Surrogate-model predictions

According to surrogate r2SCAN+rVV10, a Zr (0001)/Sb2O3 (100) stack (remark: this method failed a lab check: a work of adhesion's change between two substrates) has a work of separation (WoS) of 1.36 J/m2.
At the surrogate r2SCAN+rVV10 level, Fm-3m Ar(111) on P63mc ZnO(0001)B shows a work of interfacial separation of 0.2 J/m2.
According to surrogate r2SCAN+rVV10, TaB (111) [Cmcm] on Ni3Se2 (10-11) [R32] has a work of interfacial separation of 2.55 J/m2.
At the surrogate r2SCAN+rVV10 level, NbN (100) [Fm-3m] on Au (100) [Fm-3m] shows a work of interfacial separation of 1.74 J/m2.